Estimates from a network trained on simulations for materials that may not exist

We ran ML-r2SCAN+rVV10 on NaTlCuBr₃ (#11) and found that its cohesive energy of the solid is 3.01 eV/atom.

We ran ML-r²SCAN on TiMn₅Ga₄ (#123) and found that its cohesive energy of the solid is 3.44 eV/atom.